{"formula": "potassium in cobalt at 550 K", "xc": "ML-r2SCAN", "Gibbs free energy of grain boundary segregation [eV]": -1.88}
{"formula": "boron in molybdenum at 800 K", "xc": "ML-r2SCAN", "Gibbs free energy of grain boundary segregation [eV]": -2.91}
{"formula": "Ti impurity in HCP Co at T = 700 K", "xc": "ML-r2SCAN", "Gibbs free energy of grain boundary segregation [eV]": -0.31}
{"formula": "Ti in Co at 750 K", "xc": "ML-r2SCAN", "Gibbs free energy of grain boundary segregation [eV]": -0.35}